Formula, Symmetry, System, Method, Specific surface energy [J/m^2]
monoclinic Y8Pd2Ag(100) surface, C2/m, -, ML-DFT-r2SCAN, 1.10
tetragonal InTa2Tc3Al(110) surface, P4/nmm, -, ML-DFT-r2SCAN, 2.23
FrTlBr4, P21/c, (10-2) surface, ML-r2SCAN+rVV10, 0.16
tetragonal Ti3S4Br6O2(103) surface, I4_1/amd, -, ML-r2SCAN+D4, 0.18
monoclinic Al5SbSi2Te4(31-2) surface, C2/m, -, ML-r2SCAN+rVV10, 0.58
hexagonal YZn3As3(10-10) surface, P6_3/mmc, -, ML-DFT-r2SCAN, 0.61
hexagonal SmAl2C2(0001) surface, P6_3/mmc, -, ML-DFT-r2SCAN, 1.49
monoclinic Sr2ZnAl2(20-1) surface, C2/m, -, ML-DFT-r2SCAN, 0.50
trigonal SnTa2Ru3(01-12) surface, P-3m1, -, ML-DFT-r2SCAN, 1.88
trigonal SrCu2Se2(01-12) surface, P-3m1, -, ML-DFT-r2SCAN, 0.35
orthorhombic SrRuRh(121) surface, Imma, -, ML-DFT-r2SCAN, 1.19
monoclinic Rb2GeSe4(110) surface, C2/m, -, ML-r2SCAN+rVV10, 0.24
Cu2ScO4, C2/c, (010) surface, ML-r2SCAN+U, 1.60
trigonal Na3La4Ti3Nb3Cu3O22(11-20) surface, P3, -, ML-DFT-r2SCAN, 1.07
tetragonal Mg3MoPd12(114) surface, P4/mmm, -, ML-DFT-r2SCAN, 1.54
LaPt2Ge2, P4/nmm, (103) surface, ML-DFT-r2SCAN, 1.13
Ca2HfSc2TcAs5, P-6m2, (11-21) surface, ML-DFT-r2SCAN, 1.03
hexagonal Y3SiN2(20-21) surface, P6_3/mmc, -, ML-DFT-r2SCAN, 1.22
triclinic MgFe6Ni2O12(001) surface, P-1, -, ML-r2SCAN+U, 1.28
Sn7MnGe16, R-3m, (0001) surface, ML-DFT-r2SCAN, 0.76
orthorhombic Pb2PtO3(001) surface, Pnma, -, ML-DFT-r2SCAN, 0.32
trigonal ZnAl5Si6(2-1-12) surface, P31m, -, ML-DFT-r2SCAN, 0.92
Zn7Ga, Fm-3m, (100) surface, ML-DFT-r2SCAN, 0.73
K2Cs2BeSbAs, R3m, (0001) surface, ML-DFT-r2SCAN, 0.16